Estimates for ideal, clean interfaces

formula	functional	remark	result
Zn(0001) on AlN(11−20) (wurtzite structure)	surrogate r²SCAN+rVV10	this method failed its lab check	work of separation (WoS) 1.27 J m-2
ScAl$_3$(110)/HfMo$_2$(100) interface	surrogate r²SCAN+rVV10	-	work of interfacial separation 3.75 J m-2
Ta$_2$C(01$\bar{1}$1)/CoSi$_2$(111) interface	surrogate r²SCAN+rVV10	-	work of interfacial separation 3.41 J m-2
TiAl(101) on SiO2(0001) (quartz structure)	surrogate r²SCAN+rVV10	this method failed a lab check: a work of adhesion's change between two substrates	work of separation (WoS) 0.29 J m-2
InGaAs$_2$(001) [zincblende (100)]/ThCl$_4$(001) interface	surrogate r²SCAN+rVV10	-	work of interfacial separation 0.32 J m-2
HfTe$_3$(001)/TiIr$_3$(100) interface	surrogate r²SCAN+rVV10	-	work of interfacial separation 2.35 J m-2
P4/mmm MnIr(112) on C2/c GdNbO4(110)	surrogate r²SCAN+rVV10	this method failed a lab check: work of separation	work of interfacial separation 1.41 J m-2
ThSe(100)/HgCdTe$_2$(001) [zincblende (100)] interface	surrogate r²SCAN+rVV10	this method failed a lab check: work of separation	work of interfacial separation 0.99 J m-2
ZrSiS(001)/Cu(110) interface	surrogate r²SCAN+rVV10	-	work of interfacial separation 1.48 J m-2
Fd-3m NdPt2(110) on R-3m NaInSe2(10-14)	surrogate r²SCAN+rVV10	this method failed a lab check: work of separation	work of interfacial separation 1.45 J m-2
AlTi$_4$N$_3$(0001)/LaBO$_3$(101) interface	surrogate r²SCAN+rVV10	this method failed a lab check: work of separation	work of interfacial separation 1.48 J m-2
Ti$_5$Si$_3$(10$\bar{1}$0)/K$_3$OI(100) interface	surrogate r²SCAN+rVV10	this method failed a lab check: work of separation	work of interfacial separation 1.82 J m-2
Ru(10$\bar{1}$0)/Pt$_2$Si(100) interface	surrogate r²SCAN+rVV10	-	work of interfacial separation 4.25 J m-2
RbTbSe$_2$(0001)/SrCuAs(11$\bar{2}$0) interface	surrogate r²SCAN+rVV10	-	work of interfacial separation 0.47 J m-2
HfS$_3$(001)/K$_3$OI(110) interface	surrogate r²SCAN+rVV10	-	work of interfacial separation 0.34 J m-2
Co$_2$FeAl(111)/W$_2$C(101) interface	surrogate r²SCAN+rVV10	-	work of interfacial separation 5.04 J m-2
TbMg(100)/Ca(110) interface	surrogate r²SCAN+rVV10	-	work of interfacial separation 1.48 J m-2
Sn(100) on B-ended TiB2(0001) (aluminium diboride structure)	surrogate r²SCAN+rVV10	this method has passed no lab check, and failed one on pairs that react	work of separation (WoS) 2.24 J m-2
AuSn(10$\bar{1}$1)/AlB$_2$(10$\bar{1}$1) interface	surrogate r²SCAN+rVV10	-	work of interfacial separation 1.63 J m-2
C(110) (diamond structure)/NiAl(110) interface	surrogate r²SCAN+rVV10	this method failed its lab check	work of separation (WoS) 3.75 J m-2
P42/mnm TaO2(100) on Cmcm Ta3N5(110)	surrogate r²SCAN+rVV10	this method failed a lab check: work of separation	work of interfacial separation 1.56 J m-2
ScPt$_3$(100)/Pd$_3$Sn(111) interface	surrogate r²SCAN+rVV10	-	work of interfacial separation 3.3 J m-2
Zr$_5$Te$_6$(10$\bar{1}$1)/TlInTe$_2$(110) interface	surrogate r²SCAN+rVV10	this method failed a lab check: work of separation	work of interfacial separation 0.81 J m-2
ZrIr$_3$(111)/Nb(110) interface	surrogate r²SCAN+rVV10	-	work of interfacial separation 5.14 J m-2